ML-r²SCAN+U predicts that V4Mg2O9 (No. 2) has a largest gap in the vibrational density of states (VDOS) of 1 cm^-1. ML-r2SCAN gives Zn2CdCaSe4 (No. 121) a highest figure of merit for piezoelectric energy harvesting of 1.8 GPa. ML-r2SCAN gives MgHf5H3Cl3 (No. 25) a Young's modulus E of 81 GPa. ML-r²SCAN shifted to the HSE06 gap gives ZnKH3 (No. 139) an index of refraction along c at a wavelength of 589 nm of 1.8.